Output of a DFT surrogate:

With ML-r²SCAN+rVV10, we obtain for HfTeSe (P3m1) (at 300 K) a C_v-weighted anharmonic phonon linewidth as % of frequency of 1.86.

With ML-r2SCAN, we obtain for CaAu3Ge (P4/nmm) a solar absorptance α_s (opaque) of 34.6 %.

With ML-r2SCAN, we obtain for B3AlAs4(100) (P-43m) (from the bulk band edges) an electron affinity (EA) of 3.98 eV.

With ML-r2SCAN, we obtain for La2NpNi2Ir8O2 (C2) a bulk modulus of 209 GPa.